Estimates from a network trained on simulations for possibly hypothetical materials:

| Crystal | Symmetry | System | Method | Remark | Result |
|---|---|---|---|---|---|
| BaSr(SO3)2 | C2/c | - | ML-HSE06 | - | high-frequency dielectric constant ε∞ 2.73 |
| alumina covered by Y₃Au | - | - | ML-r2SCAN | a learned potential made the glass | W_sep (unrelaxed) 3.66 J/m2 |
| Ca₂MgSi₂O₇ | #113 | - | ML-HSE06 | - | high-frequency dielectric constant ε∞ 2.64 |
| Ba₂Zn₅In | #63 | - | ML-r2SCAN | - | unscreened plasma frequency 2.82 eV |
| tantalum carbide (100)/1L platinum ditelluride junction | - | - | ML-r²SCAN+rVV10 | - | Wad (unrelaxed) 0.96 J/m2 |
| Cs₃NaCr₂O₈ | #164 | - | ML-r2SCAN | - | static εr 8.0 |
| melt-quenched amorphous Sr₀.₄₆Zr₀.₃₁Al₀.₁₃Si₀.₁O₁.₄₇₅ | - | - | ML-r²SCAN with HSE06's shift | a learned potential made the glass; this method failed a lab check | predicted Tauc band gap 5.37 eV |
| amorphous Si55Al35Ni10 oxynitride with 48% N | - | - | ML-r²SCAN+rVV10 | a learned potential made the glass | ΔEf -2.01 eV per atom |
| melt-quenched amorphous Ga₀.₄₄W₀.₂₆Al₀.₂Si₀.₁O₁.₉₄ | - | - | ML-r²SCAN with HSE06's shift | a learned potential made the glass; this method failed a lab check | predicted Tauc band gap 4.41 eV |
| YBiPd2S2 | P42/mmc | - | ML-HSE06 | - | predicted band gap Eg 0.00 eV |
| WOS | #164 | N-for-O substitution | ML-HSE06 | further charges may be stable | transition level ε(+1/0) measured from the VBM 0.01 eV |
| CsLiSe | P4/nmm | - | ML-r²SCAN+rVV10 | - | me* 0.35 m0 |
| yttrium(101̄0)/1L tin diselenide junction | - | - | ML-r²SCAN+rVV10 with HSE06 band edges | this method failed a lab check | Schottky barrier height for electrons 0.24 eV |
| RaZn₂FeSi₂O₉ | #5 | - | ML-r²SCAN+U | - | predicted band gap Eg 0.57 eV |
| CuAl₅Se₈ | #216 | (310) slab | ML-r2SCAN | - | surface energy 0.42 J/m2 |
| ZnCu₂Ge₃As₈S₂₀ | #139 | - | ML-r2SCAN | without LO-TO splitting | highest-frequency Γ mode without LO–TO splitting 425 cm⁻¹ |